Q: What does ML-r2SCAN with HSE06 band edges give for the MoNi4/AlAs (110) interface (remark: this method failed a lab check)?
A: The φ_Bn is 0.83 eV.

Q: What does ML-r2SCAN with HSE06 band edges give for the AuSn/AlP (110) interface (remark: this method failed a lab check)?
A: The φ_Bn is 0.94 eV.

Task: estimate the ML-r2SCAN with HSE06 band edges result for the Y3Au2/AlN (10-10) interface (remark: this method failed a lab check).
Answer: φ_Bn 2.57 eV

Task: estimate the ML-r2SCAN with HSE06 band edges result for NiZn on c-BN(110) (remark: this method failed a lab check).
Answer: φ_Bn 2.68 eV